* AgNbO3/KTaO3 heterojunction, (001) orientation, at the in-plane lattice constant of Na0.5Ag0.5Ta0.5Nb0.5O3: an ML model of a dielectric-dependent hybrid+SOC (remark: this method failed a lab check) band offset VBM(first layer) − VBM(second layer) 1.04 eV
* AcMgZnF6 (space group C2, #5): ML-r²SCAN hole effective mass 9.8 m₀
* MoWO4 (space group P4/nbm, #125): ML-r2SCAN+U mean linear CTE at 300 K 3.8 10⁻⁶/K
* Co3Pd2 (space group I4/mmm, #139): ML-r²SCAN predicted E_gap 0.00 eV
* hexagonal Nb4AlC3(0001) on top of tetragonal BaTe2(101), fit 2: ML-r2SCAN+rVV10 with HSE06 band edges (remark: this method failed a lab check) Ec − EF at the interface 0.92 eV
* CuNi2CrO6 (space group P1, #1): ML-r2SCAN+U ΔEf -1.27 eV atom⁻¹
* Sn (space group I41/amd, #141), dilute limit of La doping: ML-r²SCAN heat of solution ΔH_sol from the pure element -1.61 eV
* Bi2NOF11 (space group P-1): ML-r2SCAN+rVV10 hole effective mass 15.3 m₀
* fcc Ni(111) on top of tetragonal Ga2Te5(100): ML-r2SCAN+rVV10 with HSE06 band edges (remark: this method failed a lab check) Ec − EF at the interface 0.90 eV
* BaTixGe1−xO3 (x = 0.5)/LaGaxIn1−xO3 (x = 0.5) heterojunction, (001) orientation, at the in-plane lattice constant of NaTaO3: an ML model of a dielectric-dependent hybrid+SOC (remark: this method failed a lab check) band offset VBM(first layer) − VBM(second layer) 0.05 eV
* P63/mmc Ta2AlC(0001) on R-3m KLaO2(10-14): ML-r2SCAN+rVV10 with HSE06 band edges (remark: this method failed a lab check) Ec − EF at the interface 1.29 eV
* Cu2CdSnSe3S (space group Cm, #8), aluminum at the tin position (Al(Sn)), growth conditions most conducive to defect formation: ML-r2SCAN with HSE06 band edges (remark: further charges may be stable) energy of defect formation with the Fermi level at the gap centre 0.63 eV